Lu11Nb3O24 (P1), (111) surface by ML-DFT-r2SCAN => surface energy 1.02 J/m²
Sn4BeB7 (P-6m2) by ML-DFT-r2SCAN => shear modulus 61 GPa
non-crystalline SiYLaOx (Si:Y:La = 55:34:11) by ML-DFT-HSE06 (remark: a learned potential made the glass) => estimated gap with tail states 5.78 eV
Ti3O(0001) on a TiO2(110) (P42/mnm) substrate by ML-r2SCAN+rVV10 (remark: this method failed a lab check) => work of separation 3.18 J/m²